Machine-learning estimates, not calculations

| Formula | Symmetry | System | Functional | Remark | Result |
|---|---|---|---|---|---|
| 4H-carborundum | - | vanadium-on-Si substitution adjacent to Mn at an interstitial site | ML-hybrid DFT (HSE06) | shallow levels aren't counted | transition level above valence band (0/-1) 2.62 eV |
| monoclinic hafnium(IV) oxide | P2₁/c | Mo-on-Hf substitution adjacent to a Sc-on-Hf substitution | ML-estimated hybrid DFT (HSE06) | shallow levels aren't counted | transition level above valence band (+1/0) 2.82 eV |
| Si (elemental silicon) | - | C at an interstitial site adjacent to Fe at an interstitial site | ML-hybrid DFT (HSE06) | shallow levels aren't counted | transition level above valence band (+1/0) 0.33 eV |
| GaN (gallium mononitride) | - | Hf-on-Ga substitution adjacent to a Mn-on-Ga substitution | ML-hybrid DFT (HSE06) | shallow levels aren't counted | transition level above valence band (+1/0) 1.2 eV |
| ZnO (zinc monoxide) | - | P-on-O substitution adjacent to interstitial Zn | ML-predicted hybrid DFT (HSE06) | shallow levels aren't counted | transition level above valence band (+3/+2) 0.14 eV |
| beta-trisilicon tetranitride | - | C-on-N substitution adjacent to Be at an interstitial site | ML-hybrid DFT (HSE06) | shallow levels aren't counted | transition level above valence band (+1/-1) 4.4 eV |
| HfZrO₄ (hafnium zirconate) | Pc | P-on-Hf substitution adjacent to an Y-on-Hf substitution, an ordered alloy | ML-predicted hybrid DFT (HSE06) | shallow levels aren't counted | transition level above valence band (0/-2) 4.43 eV |
| sinoite (disilicon dinitride oxide) | - | S-on-O substitution adjacent to a N-site vacancy | surrogate hybrid DFT (HSE06) | shallow levels aren't counted | transition level above valence band (+3/+1) 0.26 eV |